Estimated by a model fitted to DFT

Calculations on Re on the La site beside N substituting for O in hexagonal La2O3 with ML-estimated HSE06 yield a binding energy for N_O(+2) + Re_La(+2) → N_O–Re_La(+4) of 0.78 eV.
With ML-predicted HSE06, we obtain for a nearest-neighbor pair of a Sc_Zr substitution and manganese in place of one zirconium atom in monoclinic ZrO2 (remark: shallow levels aren't counted) a ε(0/-1) − E_V of 1.3 eV.
Calculations on Ga on In's site next to La on In's site in bixbyite In2O3 with ML-predicted HSE06 (remark: shallow levels aren't counted) yield a ε(+1/0) above the valence band maximum of 0.6 eV.
With ML-HSE06, we obtain for La on Al's site next to a vacancy of O in theta-Al2O3 (remark: shallow levels aren't counted) a transition level for +2/0 relative to the VBM of 3.72 eV.